At the ML-r2SCAN meta-GGA level, a-Fe₅₅B₂₁Co₁₄Zr₁₀ (remark: a learned potential made the glass) shows a density of 7.35 g/cm³.
According to ML-r2SCAN meta-GGA, a-Co₆₃Zr₂₆Ca₁₁ (remark: a learned potential made the glass) has a density of 6.76 g/cm³.
According to ML-r2SCAN+rVV10, amorphous N58Si42 oxynitride with 25% N (remark: a learned potential made the glass) has a density of 3.00 g/cm³.
At the ML-r2SCAN+rVV10 level, amorphous Si15Se80Te5 (remark: a learned potential made the glass) shows a density of 3.93 g/cm³.
At the ML-r2SCAN+rVV10 level, amorphous Zr56Y24Ti20 oxide (remark: a learned potential made the glass) shows a density of 5.17 g/cm³.
At the ML-r2SCAN+rVV10 level, non-crystalline Si₀.₉₄Zr₀.₀₆O₁.₈₅₄N₀.₀₉₈ (remark: a learned potential made the glass) shows a density of 2.40 g/cm³.
At the ML-r2SCAN+rVV10 level, non-crystalline Ge₄₃Te₃₅S₂₂ (remark: a learned potential made the glass) shows a density of 4.73 g/cm³.
At the ML-r2SCAN+rVV10 level, non-crystalline 81.8Y₂O₃-18.2PbO (mol%) (remark: a learned potential made the glass) shows a density of 5.53 g/cm³.